Task: estimate the ML-r²SCAN result for PrGdNi2Sn2 [P42/mcm] (remark: 4f levels left out).
Answer: predicted band gap 0.00 eV